Formula	Space group	Functional	Elastic stiffness C11 [GPa]
CdMnCr4Se8	#216	ML-r2SCAN	100